# ML estimates for possibly hypothetical materials (not calculations)

ML-r2SCAN+rVV10 run on RbGdTe₂ (space group R3̄m), evaluated at temperature T = 300 K finished: monoisotopic lattice thermal conductivity = 2.70 W/m·K
ML-r²SCAN run on Tb₂ScGe₂ (space group P4/mbm) finished: elastic shear modulus = 59 GPa